1. LaScO3/BiSc0.25In0.75O3 on SrTiO3(001): an ML model of a dielectric-dependent hybrid + spin-orbit coupling (remark: this method failed a lab check) electron barrier from the first layer into the second -1.75 eV
2. Zr3NbFe3NiP10 (space group I4/mmm): ML-r²SCAN formation energy -0.79 eV per atom
3. Ca3ScAlSiS8 (space group P21/m), (001) surface: ML-r²SCAN surface energy 0.54 J/m²
4. Pnma SrY2O4(100) on C2/c MgGeO3(110): ML-r²SCAN+rVV10 with HSE06 band edges valence offset (film less substrate) 1.78 eV
5. Hf4Mn3S (space group P2/c), (121) surface: an ML model of the study of adsorption in HSE06 (starting from r²SCAN's structures) adsorption energy of H2O by HSE06 -0.99 eV
6. rhombohedral RbLuS2(10-14)/cubic BeSe(110) heterointerface: ML-r²SCAN+rVV10 with HSE06 band edges valence offset (film less substrate) 0.05 eV
7. K2LiRuCl6 (space group P-3m1, #164): ML-r²SCAN+rVV10 electron effective mass 8.3 electron masses
8. PHF4 (space group P21/c): ML-r²SCAN+rVV10 bulk modulus 12.2 GPa